Neural-network predictions for possibly hypothetical materials:

Crystal  Space group  Theory  Magnetization [T]
Sr4TiFe4P4O22  P-42m, No. 111  ML-r²SCAN+U  0.00
Zr7RuMo8O32  I-42m, No. 121  ML-r²SCAN+U  0.28
FeSSe3  P21/m, No. 11  ML-r²SCAN+rVV10  0.00
La2Mn5Si4  Fmmm, No. 69  ML-r2SCAN  0.03
MnY2O  R-3m, No. 166  ML-r2SCAN  0.00
H2MnN2  P-3m1, No. 164  ML-r²SCANh  0.01
V2In2Se3S3  Cc, No. 9  ML-HSE06  0.04
RaFe2(P2O7)2  P-1, No. 2  ML-r²SCAN+U  0.00
Y7CuGe12Ir12  P4/mmm, No. 123  ML-r2SCAN  0.02
Zn3Cr7  C2/m, No. 12  ML-r2SCAN  0.00
Si4FeAs  P4/mcc  ML-r2SCAN  0.00
Ni2TaVTe6  P3m1, No. 156  ML-r²SCAN+rVV10  0.05